Rough figures, taken from calculations and perturbed at random

The 1NN complex of a single Al atom replacing Hf with Ti at a site normally held by Hf in polar orthorhombic HfO2 was studied in approximate HSE06 (remark: Al_Hf–Ti_Hf(-8) may not be converged; some electrons of Al_Hf–Ti_Hf(-8) may be the host's own), where its binding energy (positive if they attract) (Al_Hf(-1) + Ti_Hf(-2) + 5 e⁻ → Al_Hf–Ti_Hf(-8)) equals -0.33 eV.